Estimated by a model fitted to DFT

## AlN (space group P63mc), Ag migration by the interstitial mechanism, wurtzite, charge 0
ML-r2SCAN results
migration barrier: 0.6 eV

## diamond-cubic Ge (space group Fd-3m), Mo on Ge's site next to S on Ge's site
surrogate HSE06 results
remark: shallow levels aren't counted
(2+/+) charge transition level above the VBM: 0.38 eV

## h-boron nitride (space group P63/mmc, hexagonal), beryllium–silicon complex (Be_i–Si_B)
ML-HSE06 results
association energy (Si_B[+] + Be_i[0] ⇌ (Si_B-Be_i)[+], positive = bound): 2.69 eV

## diamond cubic silicon, carbon–silver complex (C_i–Ag_Si)
ML-predicted HSE06 results
association energy (p-type limit, EF = Ev, positive = bound): 1.21 eV

## baddeleyite-type hafnia, vacancy–lithium complex (VO–LiHf)
ML-HSE06 results
association energy (neutral defects, positive = bound): 6.77 eV

## 2H-WSe2 (space group P63/mmc), Ta on W's site next to interstitial W
ML-HSE06 results
remark: shallow levels aren't counted
(+/0) charge transition level above the VBM: 1.3 eV

## β-Ga2O3 (space group C2/m), Y on Ga's site next to interstitial Mn
estimated HSE06 results
remark: shallow levels aren't counted
(+/0) charge transition level above the VBM: 3.53 eV

## wurtzite GaN (space group P63mc), vacancy of N next to interstitial F
ML-predicted HSE06 results
association energy (n-type limit, EF = Ec, positive = bound): 1.6 eV

## zinc-blende gallium(III) arsenide, diffusion of interstitial tantalum, charge state +2
ML-estimated r2SCAN results
migration barrier: 1.9 eV

## bixbyite In2O3 (space group Ia-3), F on O's site next to Na on In's site
ML-predicted HSE06 results
association energy (neutral defects, positive = bound): 2.88 eV

## 4H-silicon carbide (space group P63mc, hexagonal), sulfur–arsenic complex (SSi–AsSi)
ML-predicted HSE06 results
remark: shallow levels aren't counted
(2+/+) charge transition level above the VBM: 1.68 eV

## monoclinic zirconium dioxide (space group P21/c, monoclinic), phosphorus–chlorine complex (PZr–ClO)
ML-predicted HSE06 results
association energy (EF = Ev + Eg/2, positive = bound): 1.06 eV

## hexagonal germania, nickel–carbon complex (Ni_i–C_i)
ML-predicted HSE06 results
association energy (C_i[0] + Ni_i[0] ⇌ (C_i-Ni_i)[0], positive = bound): 1.21 eV

## HZO (space group Pc, monoclinic), rhenium–phosphorus complex (ReHf–PO), an ordered alloy
ML-predicted HSE06 results
association energy (P_O[+] + Re_Hf[+] ⇌ (P_O-Re_Hf)[2+], positive = bound): 1.76 eV

## ceria (CeO2) (space group Fm-3m), Zr on Ce's site next to interstitial Be
surrogate HSE06 results
association energy (neutral defects, positive = bound): 0.53 eV

## B4 zinc(II) oxide, lithium–vacancy complex (Li_i–V_Zn)
estimated HSE06 results
association energy (V_Zn[-] + Li_i[+] ⇌ (V_Zn-Li_i)[0], positive = bound): 1.83 eV